Crystal; Symmetry; System; Method; Remark; Result
α-FeSi2/Ga2AsSb(001) interface; -; -; ML-DFT (r2SCAN); -; interfacial energy γ 1.7 J/m²
monoclinic Ge1 Sc2 Te4; C2/m, monoclinic; Zr_{Sc}, in the growth environment that most promotes this defect; ML-r2SCAN+rVV10 with HSE06 band edges; further charges may be stable; defect formation energy at mid-gap 0.4 eV
R-3m Ti5Al2C3(0001) on Pm-3m Mg3NF3(100); -; -; ML-r2SCAN+rVV10 with HSE06 band edges; this method failed a lab check; Ec − EF at the interface 1.8 eV
amorphous GeSbSe8; -; -; ML-r2SCAN with HSE06's shift; "a learned potential made the glass; this method failed a lab check"; estimated Tauc optical gap 1.5 eV
amorphous Si49Ca33Al18 oxide; -; -; ML-r2SCAN with HSE06's shift; "a learned potential made the glass; this method failed a lab check"; estimated Tauc optical gap 6.4 eV
amorphous germanium-silicon-arsenic-selenium (41 at.% Ge, 5 at.% Si, 6 at.% As and 48 at.% Se); -; -; ML-hybrid DFT (HSE06); a learned potential made the glass; estimated band gap excluding tail states 1.9 eV
FeB4 on 4H-SiC(0001); -; -; ML-DFT (r2SCAN); -; interfacial energy γ 1.9 J/m²
amorphous gallium-polonium-arsenic-selenium (13 at.% Ga, 7 at.% Po, 16 at.% As and 64 at.% Se); -; -; ML-r2SCAN+D3; a learned potential made the glass; estimated band gap excluding tail states 1.4 eV
largely disordered Tl/a-Al2O3 interface; -; -; ML-DFT (r2SCAN); "a learned potential made the glass; this method failed a lab check"; metal gate effective work function 3.8 eV
In(101) coating on rhenium diboride-structured ReB2(10−10); -; -; ML-r2SCAN+rVV10; this method failed a lab check; W_sep 2.5 J/m²
monoclinic ZnNi2(PO4)2·H2O(110) surface; P2_1/c, monoclinic; -; ML-r2SCAN+U; -; IP 7.0 eV
β-AlIn0.25Ga0.75O3/β-Al1.5In0.25Ga0.25O3 heterojunction on a (001) β-Ga2O3 substrate; -; -; an ML model of a dielectric-dependent hybrid + SOC; this method failed a lab check; Ec(β-Al1.5In0.25Ga0.25O3) - Ec(β-AlIn0.25Ga0.75O3) 0.3 eV
triclinic strontium nickel iron fluoride SrNiFe2F10; P1, triclinic; calculated at 300 K; ML-DFT (r2SCAN); -; lattice contribution to thermal conductivity in the isotopically pure limit 1.4 W/m-K
tetragonal magnesium mercury zinc sulfide MgHgZn2S4; I-42m, tetragonal; -; ML-r2SCAN+rVV10; -; B0 70 GPa
amorphous Co65B24Si11; -; -; ML-DFT (r2SCAN); a learned potential made the glass; mass density 7.7 g/cm³
Er3Si5/diamond(001) interface; -; -; ML-DFT (r2SCAN); -; interfacial energy γ 3.6 J/m²